Estimates, from a fitted model

For each compound: ML-estimated E_g [electron volts]; ML-estimated isotropic shear modulus [GPa]; ML-estimated melting point [K]; ML-estimated highest phonon frequency [wavenumbers]; ML-estimated volume per atom [Å³ per atom]
BaIn1.98Al0.02P4O14: 4.22, 40, 1535, 1200, 13.35
FeSe1.5S0.5: 0.90, 100, 1301, 380, 15.78
K2Gd2Sb2S9: 1.97, 15, 1067, 380, 25.7
Cu0.04Ni0.96H2S2: 1.67, 17, 828, 2500, 13.29
Ca4Sb3Se8Cl: 1.38, 20, 1143, 240, 26.5
NaYbSb2Te3Se2: 0.46, 15, 1040, 200, 29.5
Sb0.23Bi0.77SeI: 1.35, 11, 786, 200, 32.0
CdAsSiSb: 1.13, 28, 940, 380, 26.2
AlSe2IBr8Cl6: 2.24, 4.7, 358, 460, 32.6
AsH3SiS3F6: 3.98, 7.0, 356, 2100, 15.21
CsCa4Dy5Te12: 1.53, 19, 1665, 200, 34.4
CoAgBi6Cl4O21: 2.93, 19, 845, 1000, 15.35
Cr4S3O4: 1.42, 65, 1599, 600, 12.90
sodium zirconium nitride Na2ZrN2: 2.32, 64, 1565, 560, 13.71
iron rhodium oxide FeRh2O4: 1.70, 51, 1807, 630, 11.14
hafnium gallium lead selenide HfGa2PbSe6: 1.66, 18, 1191, 280, 25.9